Compound & Symmetry & Theory & Surface energy [J/m²] \\
\hline
TiTe$_{2}$(01$\bar{1}$3) slab & P$\bar{3}$m1 & ML-r2SCAN meta-GGA & 0.19 \\